ML-r²SCAN+U gives BaWF₅ in P2₁2₁2₁ a DOS effective mass md* of the conduction band of 0.67 m₀.
ML-r²SCAN+rVV10 predicts that SrCa5Se6 in C2/m has a high-frequency edge of the phonon DOS of 262 cm⁻¹.
ML-r²SCAN+rVV10 gives C14H20CuN4O12Mg in P-1 a B of 18 GPa.
ML-DFT (r2SCAN) gives Hf₂W₄Al₃C₃ in C2/c a solar-weighted absorptance of an optically thick sample of 46.7 %.